A fitted model's guesses for known or invented materials:

| compound | space group | method | interband contribution to ε$_2$ at 3 eV |
|---|---|---|---|
| Ba2Pd3P | Pmm2 | ML-r²SCAN | 9.0 |